Estimates for ideal, clean interfaces

[ML-r2SCAN+rVV10] Imma BaAg2(112) on Cmcm FeAl6(100): work of separation W_sep = 1.7 J/m²
[ML-r2SCAN+rVV10] film of Ca₃SnO(110) (Pm3̄m) on ScF₃(110) (Pm3̄m): work of separation W_sep = 0.8 J/m²
[ML-r2SCAN+rVV10] film of TiSb₂(112) (I4/mcm) on TaIr₃(111) (Pm3̄m): work of separation W_sep = 3.2 J/m²
[ML-r2SCAN+rVV10] film of Au(100) (Fm3̄m) on PtCoO₂(0001) (R3̄m): work of separation W_sep = 4 J/m²
[ML-r2SCAN+rVV10] film of TmAu(110) (Pm3̄m) on ZnSe(110) (F4̄3m) (remark: this method failed a lab check: work of separation): work of separation W_sep = 1.4 J/m²
[ML-r2SCAN+rVV10] Pnma Nb2C(100) on I4/mmm WSi2(001): work of separation W_sep = 4.1 J/m²
[ML-r2SCAN+rVV10] Fd-3m YPt2(100) on Pcca BiGaO3(001) (remark: this method failed a lab check: work of separation): work of separation W_sep = 2 J/m²
[ML-r2SCAN+rVV10] Pm-3m ZrRh3(111) on P-6m2 WC(11-20): work of separation W_sep = 5.5 J/m²
[ML-r2SCAN+rVV10] film of CaAg(001) (Cmcm) on Ag₃Sn(001) (Pmmn): work of separation W_sep = 1.7 J/m²
[ML-r2SCAN+rVV10] film of NdSe₂(100) (P2₁/c) on PbS(100) (Fm3̄m): work of separation W_sep = 0.8 J/m²
[ML-r2SCAN+rVV10] film of ZrB₁₂(100) (Fm3̄m) on InTe(111) (Fm3̄m): work of separation W_sep = 1.5 J/m²
[ML-r2SCAN+rVV10] film of Ag(111) (Fm3̄m) on AuZn(111) (Pm3̄m): work of separation W_sep = 2.1 J/m²
[ML-r2SCAN+rVV10] film of TiSi₂(001) (Fddd) on CuBr(100) (F4̄3m) (remark: this method failed a lab check: work of separation): work of separation W_sep = 1.3 J/m²
[ML-r2SCAN+rVV10] film of Pd₃Te₂(010) (Cmcm) on TaON(111) (P2₁/c) (remark: this method failed a lab check: work of separation): work of separation W_sep = 1.1 J/m²
[ML-r2SCAN+rVV10] film of Hf(0001) (P6₃/mmc) on Cu(111) (Fm3̄m): work of separation W_sep = 4 J/m²
[ML-r2SCAN+rVV10] Cmcm HfSi2(010) on Pm-3m LaAlO3(110) (remark: this method failed a lab check: work of separation): work of separation W_sep = 1.9 J/m²
[ML-r2SCAN+rVV10] film of NiGe(101) (Pnma) on Ac(100) (Fm3̄m): work of separation W_sep = 2.7 J/m²
[ML-r2SCAN+rVV10] Pnma TiB(001) on I-42d AgGaSe2(101) (remark: this method failed a lab check: work of separation): work of separation W_sep = 2.7 J/m²
[ML-r2SCAN+rVV10] Ni(111) on B-ended ReB2(0001) (rhenium diboride structure) (remark: this method has passed no lab check, and failed one on pairs that react): work of separation W_sep = 4.2 J/m²
[ML-r2SCAN+rVV10] interface between Cd(0001) and Ti-terminated TiB₂(0001) (aluminium diboride structure) (remark: this method has passed no lab check, and failed one on pairs that react): work of separation W_sep = 3.2 J/m²
[ML-r2SCAN+rVV10] P-3m1 CaMg2N2(10-11) on Fm-3m KI(100): work of separation W_sep = 0.3 J/m²
[ML-r2SCAN+rVV10] Fm-3m Au(111) on P4/nmm ThOTe(001) (remark: this method failed a lab check: work of separation): work of separation W_sep = 0.7 J/m²
[ML-r2SCAN+rVV10] film of La(0001) (P6₃/mmc) on CoGa(110) (Pm3̄m): work of separation W_sep = 2.8 J/m²
[ML-r2SCAN+rVV10] interface between La(001) and TiN(110) (rock salt structure) (remark: this method has passed no lab check, and failed one on pairs that react): work of separation W_sep = 2.8 J/m²